Estimated by a model fitted to DFT

Crystal & Functional & Remark & W$_{sep}$ [J/m²] \\
\hline
ThRh$_3$(110)/HfTe$_2$(0001) stack & surrogate r²SCAN+rVV10 & - & 1.8 \\
Ac(100)/Rb$_3$AuO(110) stack & surrogate r²SCAN+rVV10 & this method failed a lab check: work of separation & 1.6 \\
Mg$_2$NF(101)/SiGe(110) stack & surrogate r²SCAN+rVV10 & - & 0.8 \\
P6/mmm YCu5(10-10) on P6422 TaSi2(10-11) & surrogate r²SCAN+rVV10 & - & 2.9 \\
FeSn(0001)/Ta$_5$N$_6$(0001) stack & surrogate r²SCAN+rVV10 & - & 2.7 \\
RbMnF$_3$(100)/hexagonal MoTe$_2$(0001) stack & surrogate r²SCAN+rVV10 & - & 0.3 \\
Fe(110) coating on C(111) (diamond structure) & surrogate r²SCAN+rVV10 & this method failed its lab check & 2.5 \\
Fe(100)/tetragonal MoO$_2$(101) stack & surrogate r²SCAN+rVV10 & - & 2.6 \\
SrSn(001)/Sc$_5$Si$_3$(10-10) stack & surrogate r²SCAN+rVV10 & - & 1.4 \\
Fd-3m ZnCr2O4(100) on I-4 ZnIn2Se4(100) & surrogate r²SCAN+rVV10 & - & 0.9 \\
Sn(100)/ZrOS(110) stack & surrogate r²SCAN+rVV10 & this method failed a lab check: work of separation & 0.6 \\
Os(10-10)/Mg(0001) stack & surrogate r²SCAN+rVV10 & - & 3.5 \\
ZrSe$_2$(0001)/cubic BN(110) stack & surrogate r²SCAN+rVV10 & - & 0.3 \\
NdZn(110)/Ho$_2$O$_3$(110) stack & surrogate r²SCAN+rVV10 & this method failed a lab check: work of separation & 1.9 \\
RuO$_2$(101)/Pt(111) stack & surrogate r²SCAN+rVV10 & - & 2 \\
Pm-3m YAg(100) on P6/mmm LaCu2(10-11) & surrogate r²SCAN+rVV10 & - & 2.1 \\